At the ML-r2SCAN meta-GGA level, the Si_Rh + Rh_Si antisite pair in hexagonal calcium rhodium silicide (CaRh₂Si) (P6₃/mmc, no. 194) (charge: 0) shows a site-exchange energy for two neighboring atoms of 1.90 eV.

According to ML-r2SCAN meta-GGA, the Au_Si + Si_Au antisite pair in orthorhombic Au₂SiS₃ (Cmc2₁, no. 36) (charge: 0) has a site-exchange energy for two neighboring atoms of 3.08 eV.